Surrogate-model predictions

a rhombohedral Ni3C(11-23)/rhombohedral RbNdS2(10-14) stack was studied in ML-predicted r2SCAN+rVV10 (remark: this method failed a lab check: work of separation), where its work of separation per unit area equals 1.34 J m-2.

a tetragonal Ta2B(211)/rhombohedral KSmS2(10-14) stack was studied in ML-predicted r2SCAN+rVV10 (remark: this method failed a lab check: work of separation), where its work of separation per unit area equals 1.65 J m-2.

Within ML-predicted r2SCAN+rVV10, Fm-3m GeTe(111) on R-3 NiTiO3(0001) is found to have a work of separation per unit area of 1.11 J m-2.

Within ML-predicted r2SCAN+rVV10, a hexagonal LaBr3(11-20)/trigonal SrMg2Sb2(10-11) stack is found to have a work of separation per unit area of 0.37 J m-2.

Within ML-predicted r2SCAN+rVV10, a rhombohedral Pt2Te3(0001)/cubic K2PtCl6(111) stack (remark: this method failed a lab check: work of separation) is found to have a work of separation per unit area of 0.3 J m-2.

Within ML-predicted r2SCAN+rVV10, a hexagonal TiB2(10-11)/orthorhombic Pd3S(001) stack is found to have a work of separation per unit area of 3.39 J m-2.

Within ML-predicted r2SCAN+rVV10, a ζ-Fe2N-type W2C(101)/pyrochlore Bi2Ru2O7(111) stack is found to have a work of separation per unit area of 3.63 J m-2.

Within ML-predicted r2SCAN+rVV10, the V-terminated VB2(0001)/CuAu(101) interface (remark: this method has passed no lab check, and failed one on pairs that react) is found to have an interface separation energy of 4.05 J m-2.